Surrogate-model predictions

Within ML-predicted r2SCAN+rVV10, tetragonal Sr$_2$Nb$_5$O$_9$(001) covered by cubic ScAl$_3$(111) is found to have a work of separation per unit area of 1.4 J m⁻².
Within ML-predicted r2SCAN+rVV10, Immm Ti3B4(001) on R-3m RbLaO2(0001) (remark: this method failed a lab check: work of separation) is found to have a work of separation per unit area of 0.3 J m⁻².
Within ML-predicted r2SCAN+rVV10, cubic LiBr(110) covered by cubic CdTe(110) is found to have a work of separation per unit area of 0.2 J m⁻².
P-421c Pd4Se(100) on I4mm BaSrTi2O6(100) [perovskite (110)] was studied in ML-predicted r2SCAN+rVV10 (remark: this method failed a lab check: work of separation), where its work of separation per unit area equals 1.3 J m⁻².
rutile IrO$_2$(101) covered by α-MoGe$_2$(101) was studied in ML-predicted r2SCAN+rVV10, where its work of separation per unit area equals 2.7 J m⁻².
Within ML-predicted r2SCAN+rVV10, a R3̄ BaSnF₆ (101̄0)/Fm3̄m KI (100) stack is found to have a work of separation per unit area of 0.3 J m⁻².
monoclinic SrAl$_4$O$_7$(100) covered by trigonal MgBe$_2$N$_2$(10-11) was studied in ML-predicted r2SCAN+rVV10, where its work of separation per unit area equals 0.7 J m⁻².
Fm-3m PtSn2(111) on I4/mmm Bi2O2Te(101) was studied in ML-predicted r2SCAN+rVV10 (remark: this method failed a lab check: work of separation), where its work of separation per unit area equals 0.5 J m⁻².
Within ML-predicted r2SCAN+rVV10, hexagonal AlB$_2$(0001) covered by orthorhombic Ti$_6$Ge$_5$(010) is found to have a work of separation per unit area of 2.8 J m⁻².
Within ML-predicted r2SCAN+rVV10, CsCl-type YbIn(111) covered by hexagonal Mg(10-10) is found to have a work of separation per unit area of 1.7 J m⁻².
cubic ZnS(110) covered by fcc Pd(111) was studied in ML-predicted r2SCAN+rVV10 (remark: this method failed a lab check: work of separation), where its work of separation per unit area equals 1.5 J m⁻².
bcc Mo(100) covered by hexagonal NbAu$_2$(11-20) was studied in ML-predicted r2SCAN+rVV10, where its work of separation per unit area equals 4.2 J m⁻².
Within ML-predicted r2SCAN+rVV10, tetragonal CdGeAs$_2$(101) covered by orthorhombic RuSb$_2$(010) is found to have a work of separation per unit area of 1 J m⁻².
Within ML-predicted r2SCAN+rVV10, C15 NdPt$_2$(110) covered by rhombohedral MoB$_2$(01-12) is found to have a work of separation per unit area of 3.1 J m⁻².
Within ML-predicted r2SCAN+rVV10, the interface between Pb(111) and InTaO$_4$(010) (remark: this method failed a lab check: a work of adhesion's change between two substrates) is found to have an interface separation energy of 0.7 J m⁻².
Within ML-predicted r2SCAN+rVV10, orthorhombic Ag$_3$Sn(100) covered by cubic SrTl(100) is found to have a work of separation per unit area of 1.6 J m⁻².
Within ML-predicted r2SCAN+rVV10, tetragonal LaCuOSe(102) covered by monoclinic Ni$_3$Sn$_4$(001) (remark: this method failed a lab check: work of separation) is found to have a work of separation per unit area of 1.2 J m⁻².
Within ML-predicted r2SCAN+rVV10, tetragonal MoO$_2$(100) covered by hexagonal Zr(0001) is found to have a work of separation per unit area of 4 J m⁻².
Within ML-predicted r2SCAN+rVV10, cubic ZnS(110) covered by monoclinic Sr$_2$B$_2$O$_5$(100) is found to have a work of separation per unit area of 0.7 J m⁻².
Within ML-predicted r2SCAN+rVV10, cubic LaZn(110) covered by cubic TaIr$_3$(110) is found to have a work of separation per unit area of 4.5 J m⁻².
Within ML-predicted r2SCAN+rVV10, WC-type ZrTe(10-11) covered by cubic V$_3$Sn(110) is found to have a work of separation per unit area of 3.3 J m⁻².
Within ML-predicted r2SCAN+rVV10, hexagonal BeO(10-10) covered by hexagonal VB$_2$(10-11) (remark: this method failed a lab check: work of separation) is found to have a work of separation per unit area of 0.8 J m⁻².
Within ML-predicted r2SCAN+rVV10, hexagonal Hf$_5$Ge$_3$(10-10) covered by cubic LaMg(100) is found to have a work of separation per unit area of 2.5 J m⁻².
rock-salt NaH(100) covered by cubic BaNbO$_3$(110) was studied in ML-predicted r2SCAN+rVV10 (remark: this method failed a lab check: work of separation), where its work of separation per unit area equals 1.2 J m⁻².
Within ML-predicted r2SCAN+rVV10, Fd-3m C(111) on P63mc ZnS(0001)A is found to have a work of separation per unit area of 1.6 J m⁻².
Within ML-predicted r2SCAN+rVV10, cubic RbMnF$_3$(100) covered by tetragonal Ba$_3$In$_2$O$_6$(001) is found to have a work of separation per unit area of 1.8 J m⁻².
Within ML-predicted r2SCAN+rVV10, tetragonal CuInSe$_2$(103) covered by orthorhombic LaYO$_3$(110) is found to have a work of separation per unit area of 1.1 J m⁻².
Within ML-predicted r2SCAN+rVV10, monoclinic ZrTe$_3$(001) covered by orthorhombic Hf$_3$AlN(001) is found to have a work of separation per unit area of 1.8 J m⁻².
Within ML-predicted r2SCAN+rVV10, monoclinic Ti$_8$Se$_3$(20-1) covered by orthorhombic V$_3$B$_4$(110) is found to have a work of separation per unit area of 4.5 J m⁻².
CsCl-type ThTe(111) covered by AlB2-type YbSi$_2$(11-21) was studied in ML-predicted r2SCAN+rVV10, where its work of separation per unit area equals 2.4 J m⁻².
tetragonal La$_2$Pd$_2$O$_5$(100) covered by orthorhombic PdF$_4$(110) was studied in ML-predicted r2SCAN+rVV10, where its work of separation per unit area equals 2.9 J m⁻².
I4/mcm Ba3SiO5(001) on Fm-3m LaN(100) was studied in ML-predicted r2SCAN+rVV10, where its work of separation per unit area equals 0.7 J m⁻².